ML estimates for known or invented materials (not first-principles results).

Calculations on La3HfFe4 in Cm with ML-DFT-r2SCAN yield an elastic constant (C66) of 20.2 GPa.
Calculations on Zr5Ir4Pd in I-4m2 with ML-DFT-r2SCAN yield an elastic constant (C66) of 47.7 GPa.